Sc₃BN₂ (space group P6₃/mmc)
functional: ML-DFT (r2SCAN)
r2SCAN plasma frequency: 3.45 eV

CsSnSe₃ (space group P1̄), As atom occupying a Se lattice site
functional: ML-hybrid DFT (HSE06)
remark: further charges may be stable
(0/-1) charge transition level above the VBM: 1.41 eV

Gd₂Ni₃Si (space group P6₃/mmc), (112̄2) surface
functional: an ML model of the study of adsorption in HSE06 (starting from r²SCAN's structures)
ΔE_H* (HSE06): -0.99 eV

La2CuInS5 (space group Pnma), neutral S vacancy, S-rich
functional: ML-r²SCAN+rVV10
E_form: 2.68 eV

Ge2P2Se6 (space group I4cm)
functional: ML-hybrid DFT (HSE06)
high-frequency dielectric constant: 8.1

W3Al on amorphous SiO2
functional: ML-DFT (r2SCAN)
remark: a learned potential made the glass
unrelaxed W_sep: 1.24 J/m²

Al₀.₁₂₅Ga₀.₈₇₅As₀.₈₁₂₅P₀.₁₈₇₅/AlₓGa₁₋ₓAs (x = 0.3125) heterojunction, (001) orientation, at the in-plane lattice constant of GaAs
functional: ML-HSE06 with spin–orbit coupling
remark: this method failed a lab check
ΔEc (Al₀.₃₁₂₅Ga₀.₆₈₇₅As relative to Al₀.₁₂₅Ga₀.₈₇₅As₀.₈₁₂₅P₀.₁₈₇₅): 0.06 eV

CsSr3Li3Ge7 (space group P2/m)
functional: ML-hybrid DFT (HSE06)
predicted VBM–CBM gap: 0.00 eV